Surrogate-model predictions

beta-Ga2O3 (space group C2/m), Ti on the Ga site next to a Li interstitial by estimated HSE06 → binding energy of the complex formed via Ti_Ga(+1) + Li_i(+1) → Ti_Ga–Li_i(+2) -0.38 eV
α-SnO (space group P4/nmm), Ti occupying one Sn site next to one K atom in place of a host Sn atom by surrogate HSE06 → fixed-charge binding energy for K_Sn(-1) + Ti_Sn(0) + h⁺ → K_Sn–Ti_Sn(0) 0.17 eV
carbon (space group Fd-3m), copper in an interstitial position complexed with vanadium in an interstitial position by ML-estimated HSE → complex binding energy for Fermi level in the middle of the gap (energy cost of separating the pair) 1.43 eV
zinc-blende ZnTe, nearest-neighbor pair of antimony in place of one zinc atom and a magnesium atom occupying a zinc site by ML-estimated HSE06 → binding energy (positive if they attract) (Fermi level at the conduction band's bottom) 0.15 eV
alpha-quartz SiO2, vacancy of Si next to interstitial N by estimated HSE06 (remark: shallow levels aren't counted) → transition level below conduction band (+2/+1) 6.88 eV
monoclinic HfO2, niobium atom occupying a hafnium site next to titanium substituting for hafnium by ML-predicted HSE06 (remark: shallow levels aren't counted) → transition level above valence band (+1/0) 3.48 eV
zinc-blende GaP, substitutional Nb on the Ga sublattice paired with interstitial P by ML-estimated HSE06 → binding energy for Nb_Ga(+1) + P_i(+1) → Nb_Ga–P_i(+2) 0.46 eV
monoclinic ZrO2 (space group P21/c), As_Zr-C_i pair by estimated HSE06 → binding energy for As_Zr(-1) + C_i(-2) → As_Zr–C_i(-3) 1 eV